Estimates for ideal, clean interfaces

rhombohedral BiFeO₃ (11-20) on spinel Co₃O₄ (110) / surrogate r2SCAN+rVV10 / W_sep: 2.31 J/m2
hexagonal LiPd (0001) on orthorhombic Si₂N₂O (100) / surrogate r2SCAN+rVV10 (remark: this method failed a lab check: work of separation) / W_sep: 3.65 J/m2
L12 CuAu₃ (100) on CsCl-type PrHg (110) / surrogate r2SCAN+rVV10 / W_sep: 2.58 J/m2
P63/mmc Ru(10-10) on Pnma CoB(001) / surrogate r2SCAN+rVV10 / W_sep: 5.04 J/m2
monoclinic CaGa₄O₇ (100) on cubic CrN (100) / surrogate r2SCAN+rVV10 / W_sep: 2.55 J/m2
P42/mnm RuO2(100) on Fd-3m Ca2Ta2O7(110) / surrogate r2SCAN+rVV10 (remark: this method failed a lab check: work of separation) / W_sep: 0.94 J/m2
marcasite-type CuSe₂ (101) on tetragonal HgCdTe₂ (112) [zincblende (110)] / surrogate r2SCAN+rVV10 (remark: this method failed a lab check: work of separation) / W_sep: 0.3 J/m2
orthorhombic NiSi (011) on fcc Al (100) / surrogate r2SCAN+rVV10 / W_sep: 2.31 J/m2